# Properties predicted by machine learning for real and hypothetical materials

[ML-DFT-r2SCAN] Ti3ZrC4 (space group Cmmm): estimated band gap = 0.00 eV